A machine-learned model estimated all of the following values to approximate the stated functional; they are not calculations or measurements. Some random noise has been added.

ML-hybrid DFT (HSE06) | the Al-Zn pair (Al<sub>Si</sub>–Zn<sub>i</sub>) in Si | E<sub>bind</sub> (neutral pair from neutral constituents, isolated defects minus complex) | about 1.81 eV
For a vacancy with two Zn and one Se on neighbouring lattice sites in diamond cubic Si (No. 227) (remark: all defects neutral), we find the ML-hybrid DFT (HSE06) total vacancy-dopant binding energy to be 6.4 eV.
Based on ML-hybrid DFT (HSE06), the pair binding energy for neutral defects (energy cost of separating the pair) for a complex of a P dopant on a Ge site and a Ta dopant on a Ge site in zinc-blende SiGe (ordered alloy structure) is estimated at 0.4 eV.
Checked the ML-hybrid DFT (HSE06) capture energy (drop in energy on adding one neutral interstitial to the neutral cluster) for a single C interstitial held at a cluster of three Te substituted next to a vacancy in diamond cubic Si and got about 1.20 eV.
ML-hybrid DFT (HSE06) binding energy (> 0 is attractive) for neutral pair from neutral constituents for the Au-Li pair (Au_i–Li_i) in zincblende SiGe (ordered alloy): 0.8 eV.
Property: binding energy (positive means attraction) for neutral defects; system: an indium atom occupying a silicon lattice site paired with a tin atom occupying a germanium lattice site (In(Si)–Sn(Ge)) in zincblende Si0.5Ge0.5 (atomically ordered alloy); ML-hybrid DFT (HSE06) value: 0.2 eV.
